Estimates for ideal, clean interfaces

1. Pmn2₁ AgCd₂GaS₄(110) on top of P6₃mc InN(10-10): surrogate r2SCAN+rVV10 ideal work of separation 1.18 J m⁻²
2. R-3m Ge₄As₂Te₇(0001) on top of Fm-3m Tl₂PtCl₆(111): surrogate r2SCAN+rVV10 ideal work of separation 0.37 J m⁻²
3. Pm-3m BaMoO₃(100) on top of F-43m ZnTe(100): surrogate r2SCAN+rVV10 (remark: this method failed a lab check: work of separation) ideal work of separation 0.94 J m⁻²
4. R-3 CrCl₃(0001) on top of Fm-3m Li₂Se(110): surrogate r2SCAN+rVV10 ideal work of separation 0.19 J m⁻²
5. Pm-3m TiIr3(100) on R-3c LaAlO3(01-12): surrogate r2SCAN+rVV10 (remark: this method failed a lab check: work of separation) ideal work of separation 1.89 J m⁻²
6. Fm-3m NdS(100) on top of Fm-3m NaF(100): surrogate r2SCAN+rVV10 (remark: this method failed a lab check: work of separation) ideal work of separation 0.48 J m⁻²
7. Fd-3m LaRh₂(110) on top of P2₁/c Bi₂O₃(10-1): surrogate r2SCAN+rVV10 (remark: this method failed a lab check: work of separation) ideal work of separation 1.81 J m⁻²
8. Ce(001) on LaPO4(001) (monazite structure): surrogate r2SCAN+rVV10 (remark: this method failed a lab check: a work of adhesion's change between two substrates) ideal work of separation 1.19 J m⁻²
9. Im-3m Ta(110) on top of Fm-3m LuS(100): surrogate r2SCAN+rVV10 ideal work of separation 2.43 J m⁻²
10. P-3m1 PtTe2(0001) on P63/mmc Hf2S(0001): surrogate r2SCAN+rVV10 ideal work of separation 2.28 J m⁻²
11. Pm-3n Nb₃Ge(111) on top of R-3m RbLaS₂(0001): surrogate r2SCAN+rVV10 (remark: this method failed a lab check: work of separation) ideal work of separation 0.29 J m⁻²
12. P2₁/c MoO₂(100) on top of P6₃/mmc K₃P(0001): surrogate r2SCAN+rVV10 (remark: this method failed a lab check: work of separation) ideal work of separation 0.64 J m⁻²
13. Y(0001) on YB6(111) (calcium hexaboride structure): surrogate r2SCAN+rVV10 (remark: this method has passed no lab check, and failed one on pairs that react) ideal work of separation 2.48 J m⁻²
14. P6/mmm MgB₂(0001) on top of Immm CsS(011): surrogate r2SCAN+rVV10 (remark: this method failed a lab check: work of separation) ideal work of separation 0.58 J m⁻²
15. Fm-3m LaSe(100) on top of Fm-3m LaSb(100): surrogate r2SCAN+rVV10 ideal work of separation 0.79 J m⁻²
16. Pnnm RuSb₂(110) on top of P-3m1 Tm₂O₂S(0001): surrogate r2SCAN+rVV10 ideal work of separation 0.66 J m⁻²